Surrogate-model predictions for possibly hypothetical materials

ML-r²SCAN predicts that the (3 1 -1) surface plane of Ca2N4NpY (#10) has an ionization potential of 2.7 eV. ML-r2SCAN with HSE06 band edges predicts that WIr3/6H-SiC(000-1) (remark: this method failed a lab check) has an electron barrier of 0.9 eV. ML-r²SCAN predicts that Hf9Mn4B (P63/mmc) has a bulk modulus of 104 GPa. ML-RPBE predicts that the (1 0 1) surface plane of CoCu (#123) has an adsorption energy of H by RPBE of -0.3 eV. ML-r2SCAN+rVV10 with HSE06 band edges predicts that the Re(0001)–MoSi2N4 monolayer interface (remark: this method failed a lab check) has an electron barrier of 0.3 eV. ML-r2SCAN+rVV10 with HSE06 band edges gives InGaO3(0001) on a FeSi(100) substrate a valence offset (film less substrate) of -2.7 eV. ML-HSE06 predicts that SmLu3S4O2 (P21/c) has an electronic permittivity of 5.6. ML-r2SCAN with HSE06 band edges predicts that RuAl on AlGaN2(0001) (remark: this method failed a lab check) has an electron barrier of 2.1 eV. ML-r2SCAN+rVV10 predicts that RuAl(110) on CaWO4(112) (scheelite structure) (remark: this method failed a lab check) has a work of separation of 0.8 J/m². ML-r²SCAN gives a dilute solid solution of silver in Mo (molybdenum) (#223) a heat of solution from its element of 1.6 eV. ML-r²SCAN gives Ge2Nb3 (#127) a plasma frequency of 3.8 eV. ML-r2SCAN+rVV10 with HSE06 band edges gives an O-on-As antisite defect (O_As) in InAsO4 (indium arsenate) (#82) (remark: further charges may be stable) a transition level above valence band (+1/0) of 2.2 eV.